Machine-learning estimates, not calculations

crystal & functional & work of separation [J/m²] \\
\hline
P-3m1 Tm2O2S(0001) on I-4 BPO4(100) & estimated r²SCAN+rVV10 & 0.72 \\